Estimates, from a fitted model

# ML-estimated polycrystalline Poisson's ratio
CsBaN: 0.34
VPrNb: 0.35
MgSnTm0.95Ce0.05: 0.23
Pd2Gd: 0.34